Predictions of a model fitted to DFT for real and hypothetical materials (not calculations).

S0.86Ge0.14 glass by ML-r2SCAN+D3 (remark: a learned potential made the glass) → formation energy -0.07 eV/atom
crystalline Zr3Mo electrode on a-Al2O3 by ML-DFT (r2SCAN) (remark: a learned potential made the glass) → unrelaxed work of separation 3.84 J/m²
TiGe2(111) [Fddd]/Tm(0001) [P63/mmc] by ML-r2SCAN+rVV10 (remark: this method failed a lab check) → work of separation 3.18 J/m²
Zr3W5 (space group P1) by ML-DFT (r2SCAN) → formation energy 0.01 eV/atom